Q: What does ML-r²SCAN+rVV10 give for the tetragonal Zr5Te4 (100)/cubic Yb (111) interface, fit 2 (remark: this method failed a lab check)?
A: The work of separation W_sep is 1.17 J/m².

Task: estimate the ML-r²SCAN+rVV10 result for the cubic LuNiSb (110)/bcc W (110) interface (remark: this method failed a lab check).
Answer: work of separation W_sep 3.52 J/m²

Task: estimate the ML-r²SCAN+rVV10 result for the hexagonal TaS2 (0001)/CsCl-type PrCd (110) interface (remark: this method failed a lab check).
Answer: work of separation W_sep 2.24 J/m²

Task: estimate the ML-r²SCAN+rVV10 result for the fcc Pd (111)/chalcopyrite CuAlTe2 (103) interface (remark: this method failed a lab check).
Answer: work of separation W_sep 2.36 J/m²

Task: estimate the ML-r²SCAN+rVV10 result for P21/m TiS3(001) on P21/c LaTaO4(100) (remark: this method failed a lab check).
Answer: work of separation W_sep 0.39 J/m²

Task: estimate the ML-r²SCAN+rVV10 result for Immm Sr2PdO3(001) on R-3m Bi2Te3(0001) (remark: this method failed a lab check).
Answer: work of separation W_sep 0.42 J/m²

Task: estimate the ML-r²SCAN+rVV10 result for the cubic GaN (110)/rhombohedral RbLaO2 (10-14) interface (remark: this method failed a lab check).
Answer: work of separation W_sep 1.23 J/m²

Q: What does ML-r²SCAN+rVV10 give for the trigonal NiTe2 (0001)/cubic Ti2C (100) interface (remark: this method failed a lab check)?
A: The work of separation W_sep is 1.89 J/m².

Q: What does ML-r²SCAN+rVV10 give for the cubic Nb3Ge (110)/rhombohedral BaTiO3 (11-20) interface (remark: this method failed a lab check)?
A: The work of separation W_sep is 2.35 J/m².

Q: What does ML-r²SCAN+rVV10 give for the tetragonal LaCuOSe (100)/γ-Bi2MoO6 (100) interface (remark: this method failed a lab check)?
A: The work of separation W_sep is 0.92 J/m².

Task: estimate the ML-r²SCAN+rVV10 result for the olivine-type BeAl2O4 (101)/hexagonal Zr (0001) interface (remark: this method failed a lab check).
Answer: work of separation W_sep 2.66 J/m²

Task: estimate the ML-r²SCAN+rVV10 result for F-43m GaN(100) on R-3m MgCN2(01-12), fit 2 (remark: this method failed a lab check).
Answer: work of separation W_sep 1.47 J/m²

Task: estimate the ML-r²SCAN+rVV10 result for the tetragonal MoSi2 (001)/bcc Nb (100) interface (remark: this method failed a lab check).
Answer: work of separation W_sep 4.79 J/m²

Q: What does ML-r²SCAN+rVV10 give for the cubic LaP (100)/cubic C (100) interface (remark: this method failed a lab check)?
A: The work of separation W_sep is 2.05 J/m².

Task: estimate the ML-r²SCAN+rVV10 result for the L21 Co2FeAl (111)/hexagonal ZrNi3 (0001) interface (remark: this method failed a lab check).
Answer: work of separation W_sep 4.35 J/m²

Q: What does ML-r²SCAN+rVV10 give for the rhombohedral MgPdF6 (0001)/cubic RbCaF3 (100) interface (remark: this method failed a lab check)?
A: The work of separation W_sep is 0.52 J/m².

Task: estimate the ML-r²SCAN+rVV10 result for the tetragonal Ba2Nb5O9 (001)/α-Pt2Si (112) interface (remark: this method failed a lab check).
Answer: work of separation W_sep 1.51 J/m²

Q: What does ML-r²SCAN+rVV10 give for the cubic NbRuSb (110)/cubic GaP (110) interface (remark: this method failed a lab check)?
A: The work of separation W_sep is 1.94 J/m².

Task: estimate the ML-r²SCAN+rVV10 result for the orthorhombic Y3Ge5 (011)/orthorhombic Cu3Ge (001) interface (remark: this method failed a lab check).
Answer: work of separation W_sep 1.90 J/m²

Q: What does ML-r²SCAN+rVV10 give for the C49 ZrSi2 (001)/orthorhombic Ca3VN3 (100) interface (remark: this method failed a lab check)?
A: The work of separation W_sep is 1.32 J/m².

Q: What does ML-r²SCAN+rVV10 give for the orthorhombic BiTi8O7 (010)/Heusler Co2FeSi (100) interface (remark: this method failed a lab check)?
A: The work of separation W_sep is 3.75 J/m².

Task: estimate the ML-r²SCAN+rVV10 result for the body-centered tetragonal In (101)/orthorhombic LaYO3 (110) interface (remark: this method failed a lab check).
Answer: work of separation W_sep 0.90 J/m²

Task: estimate the ML-r²SCAN+rVV10 result for the c-BN (100)/chalcopyrite MgGeAs2 (001) interface (remark: this method failed a lab check).
Answer: work of separation W_sep 2.32 J/m²

Q: What does ML-r²SCAN+rVV10 give for the hexagonal WN (10-12)/orthorhombic LaYO3 (100) interface (remark: this method failed a lab check)?
A: The work of separation W_sep is 2.49 J/m².

Q: What does ML-r²SCAN+rVV10 give for the cubic LuNiSb (110)/monoclinic As2Se3 (010) interface (remark: this method failed a lab check)?
A: The work of separation W_sep is 1.32 J/m².

Q: What does ML-r²SCAN+rVV10 give for the rhombohedral KLaTe2 (10-14)/hexagonal CdS (10-10) interface (remark: this method failed a lab check)?
A: The work of separation W_sep is 0.58 J/m².

Task: estimate the ML-r²SCAN+rVV10 result for P4/nmm TaMoN(001) on Fm-3m SrO(100) (remark: this method failed a lab check).
Answer: work of separation W_sep 0.75 J/m²

Task: estimate the ML-r²SCAN+rVV10 result for the hexagonal BN (0001)/cubic TiN (100) interface (remark: this method failed a lab check).
Answer: work of separation W_sep 0.52 J/m²

Task: estimate the ML-r²SCAN+rVV10 result for the tetragonal Sn (100)/hexagonal Pd2Si (10-10) interface (remark: this method failed a lab check).
Answer: work of separation W_sep 2.01 J/m²

Q: What does ML-r²SCAN+rVV10 give for the cubic LaB6 (111)/L10 MnPt (110) interface (remark: this method failed a lab check)?
A: The work of separation W_sep is 2.54 J/m².

Q: What does ML-r²SCAN+rVV10 give for the orthorhombic Sr3GeO (100)/tetragonal AgGaS2 (101) interface (remark: this method failed a lab check)?
A: The work of separation W_sep is 1.64 J/m².

Task: estimate the ML-r²SCAN+rVV10 result for the trigonal TiSe2 (0001)/palmierite-type Ba3P2O8 (0001) interface (remark: this method failed a lab check).
Answer: work of separation W_sep 0.32 J/m²